According to ML-HSE, triclinic Zn₂NiSbAs₂O₁₀ (P-1, #2) has a high-frequency dielectric constant of 3.65.
According to ML-r²SCAN, amorphous SiO2/HfO2 with an oxide layer of 75% In and 25% C (remark: a learned potential made the glass; this method failed a lab check; the HfO2 is largely crystalline) has a threshold-voltage change (ΔVTH) of -0.155 V.
According to ML-GGA-PBEsol, the (101) face of tetragonal BaV₂Sb₂ (I4/mmm, #139) has a vacuum work function of 3.98 eV.
According to ML-r²SCAN, NiCoCr4Se8 (F-43m) (at 300 K) has an isotopically pure lattice thermal conductivity of 10.7 W/mK.
According to ML-r²SCAN, amorphous La45Al29Hf26 oxide (remark: a learned potential made the glass) has a static dielectric constant of 19.1.
At the ML-r2SCAN+rVV10 level, BaS (100) [Fm-3m] with a NiS (10-11) [R3m] overlayer (remark: this method failed a lab check) shows an interfacial work of separation of 0.72 J/m².
According to ML-r²SCAN, the (010) face of orthorhombic ZrPdZn (Cmcm, #63) has a vacuum work function of 4.27 eV.
According to ML-r2SCAN+rVV10, triclinic K₂BaCdBiSb (P1, #1) has a bulk modulus B0 of 20.3 GPa.